| Compound | Space group | Theory | Elastic constant C66 [GPa] |
|---|---|---|---|
| KCoP2O7 | P-1 | ML-r2SCAN+U | 29 |
| Ti4WMoBi2 | P4/mmm | ML-r2SCAN | 59 |
| Ni2MnF6 | C2/c | ML-r2SCAN | 30 |
| ScVAu | P21/m | ML-r2SCAN | 56 |
| YNiNb | Pnma | ML-r2SCAN | 41 |
| Ce2InNi2SnPd2 | P2 | ML-r2SCAN | 35 |
| SCuZn2 | Cmcm | ML-r2SCAN | 24 |
| Sr3Mn2O6 | P-1 | ML-r2SCAN+U | 69 |
| Ga2Ti5V | I4/mmm | ML-r2SCAN | 58 |
| BeBaGe2As4 | I-42m | ML-r2SCAN | 37 |
| HgCdTe2 | P-4m2 | ML-r2SCAN+rVV10 and r2SCAN | 8 |
| VZn3Ru4 | Pmmm | ML-r2SCAN | 119 |
| Sr3CoRhO6 | C2/c | ML-r2SCAN | 51 |
| MgAg3 | I4/mmm | ML-r2SCAN | 42 |
| Ca2Zn5Si8O22F2 | C2/m | ML-r2SCAN | 43 |
| Zr2S3 | C2/m | ML-r2SCAN | 53 |
| Sc24GaAs4C7S12 | Cc | ML-r2SCAN | 73 |
| Tl3RhO3 | P21/m | ML-r2SCAN | 17 |
| HfTi2Cu2Ir | Cmm2 | ML-r2SCAN | 71 |
| Ce4PdAl | I422 | ML-r2SCAN | 22 |
| Bi9Si6O26 | P1 | ML-r2SCAN | 39 |
| BaMg6Ga4Ag | Imm2 | ML-r2SCAN | 32 |
| CoCu3 | P4/mmm | ML-r2SCAN | 57 |
| Al12ZnFe3Cu2Au6 | P4/mmm | ML-r2SCAN | 70 |